A fitted model's guesses for possibly hypothetical materials

[ML-r2SCAN+U shifted to the HSE06 gap] AgFeMn2O6 (C2/c): long-wavelength birefringence = 0.19
[ML-r2SCAN+U shifted to the HSE06 gap] Ge2O5Sr (P212121): long-wavelength birefringence = 0.019